Estimates from a network trained on simulations.

Cs8Cr9Co3Se16 (space group P21), P on the Se site (P_Se); ML-HSE (remark: further charges may be stable); trap level Et − Ev (0/+): 0.14 eV
Ag2In2TeSe3 (space group C2), H in an interstitial position (H_i); ML-HSE (remark: further charges may be stable); trap level Et − Ev (0/+): 0.94 eV
SrGeMoO5 (space group C2/c), interstitial O; ML-HSE (remark: further charges may be stable); trap level Et − Ev (0/+): 0.50 eV
YCuTe2 (space group P3m1), Zr on the Y site (Zr_Y); ML-r2SCAN+rVV10 with HSE06 band edges (remark: further charges may be stable); trap level Et − Ev (0/+): 0.67 eV
Ni2SiO4 (nickel orthosilicate) (space group P-3m1), Mn on the Ni site (Mn_Ni); ML-r2SCAN with HSE06 band edges (remark: further charges may be stable); trap level Et − Ev (0/+): 1.90 eV
HgIn4As4Se (space group R3m), Tm on the Hg site (Tm_Hg); ML-HSE (remark: further charges may be stable; 4f levels left out); trap level Et − Ev (0/+): 0.30 eV
trigonal hafnium molybdate (space group P-31c), Nb on the Hf site (Nb_Hf); ML-r2SCAN+rVV10 with HSE06 band edges (remark: further charges may be stable); trap level Et − Ev (0/+): 3.61 eV
Pb3CdS4 (space group R-3), S-site vacancy (V_S); ML-HSE (remark: further charges may be stable); trap level Et − Ev (0/+): 1.12 eV
Sr4V2O9 (space group P21), Cl on O's site; ML-r2SCAN with HSE06 band edges (remark: further charges may be stable); trap level Et − Ev (0/+): 2.92 eV
Ba5Na30Sn10S12O18 (space group P4/mmm), O-site vacancy (V_O); ML-r2SCAN with HSE06 band edges (remark: further charges may be stable); trap level Et − Ev (0/+): 1.07 eV
GaN (gallium nitride) (space group P63mc), Mg in an interstitial position (Mg_i); ML-HSE (remark: further charges may be stable); trap level Et − Ev (0/+): 3.14 eV
AgHg3BiS5 (space group P1), Bi on Hg's site; ML-HSE (remark: further charges may be stable); trap level Et − Ev (0/+): 1.42 eV
CsScSe2 (space group P-3m1), Br on the Se site (Br_Se); ML-HSE (remark: further charges may be stable); trap level Et − Ev (0/+): 2.04 eV
PdCuO2 (space group P21/m), Hf on the Cu site (Hf_Cu); ML-HSE (remark: further charges may be stable); trap level Et − Ev (0/+): 1.77 eV
Ca3Al2Si3O12 (space group Ia-3d), F on the O site (F_O); ML-DD-RSH-CAM (remark: further charges may be stable); trap level Et − Ev (0/+): 7.51 eV
YN (yttrium nitride) (space group Fm-3m), C on the N site (C_N); ML-DD-RSH-CAM (remark: further charges may be stable); trap level Et − Ev (0/+): 0.35 eV